Approximate values from a learned model for materials that may not exist (not calculations).

ML-DFT (r2SCAN) gives the titanium calcium arsenide TiCaAs$_{2}$ (#15) a bulk elastic modulus of 71 GPa.
ML-DFT (r2SCAN) predicts that the yttrium cesium telluride Y$_{2}$Cs$_{2}$Te (#166) has a bulk elastic modulus of 13 GPa.
ML-DFT (r2SCAN) predicts that Ru$_{5}$Rh$_{3}$ intermetallic (#25) has a bulk elastic modulus of 321 GPa.
ML-r²SCAN+rVV10 gives Ag$_{2}$Cu$_{3}$Ta$_{5}$Hf$_{5}$Te$_{25}$ (#2) a bulk elastic modulus of 28 GPa.
ML-DFT (r2SCAN) gives Y$_{3}$Rh$_{2}$In$_{2}$ intermetallic (#65) a bulk elastic modulus of 79 GPa.
ML-DFT (r2SCAN) gives the nickel palladium telluride NiPd$_{3}$Te (#139) a bulk elastic modulus of 123 GPa.
ML-DFT-PBEsol gives the hafnium tantalum rhodium nitride Hf$_{10}$Ta$_{3}$RhN$_{14}$ (#25) a bulk elastic modulus of 286 GPa.
ML-r²SCAN+rVV10 predicts that Ir$_{2}$Re$_{6}$Zr$_{2}$YCe (#115) has a bulk elastic modulus of 237 GPa.
ML-DFT (r2SCAN) gives the aluminum silicide Al$_{3}$Si$_{2}$ (#43) a bulk elastic modulus of 88 GPa.
ML-DFT (r2SCAN) gives VCu$_{2}$Ni$_{6}$AsAu (#156) a bulk elastic modulus of 191 GPa.
ML-r²SCAN+rVV10 gives Bi$_{5}$Ga$_{12}$As$_{9}$Se$_{11}$ (#47) a bulk elastic modulus of 40 GPa.
ML-DFT (r2SCAN) predicts that AlGaS2 (P21/m) has a bulk elastic modulus of 22 GPa.
ML-DFT (r2SCAN) predicts that Au$_{2}$ZnSn intermetallic (#11) has a bulk elastic modulus of 93 GPa.
ML-DFT (r2SCAN) gives Cu$_{2}$GeSnAs$_{4}$ (#82) a bulk elastic modulus of 72 GPa.
ML-DFT (r2SCAN) gives MgGa$_{6}$ intermetallic (#125) a bulk elastic modulus of 58 GPa.
ML-DFT (r2SCAN) gives Co$_{2}$Ni$_{2}$RuRh$_{5}$ intermetallic (#47) a bulk elastic modulus of 238 GPa.